Estimated by a model fitted to DFT

According to ML-predicted r2SCAN, Ar migration by the interstitial mechanism in AlN [P63mc] (wurtzite, charge 0) has a migration enthalpy of 1.02 eV. At the estimated HSE06 level, interstitial Mo diffusion in InP [F-43m] (zinc-blende, charge +2) shows an energy barrier for diffusion (excluding formation) of 1.21 eV.